Learned estimates of DFT results for materials that may not exist:

Se vacancy in FeSe2 in Pnnm was studied in ML-r2SCAN with HSE06 band edges (remark: further charges may be stable), where its ε(0/-) − E$_v$ equals 0.8 eV.
Within ML-r2SCAN+rVV10 with HSE06 band edges, H on Se's site in Sc2GeSe5 in C2/m (remark: further charges may be stable) is found to have an ε(0/-) − E$_v$ of 1.1 eV.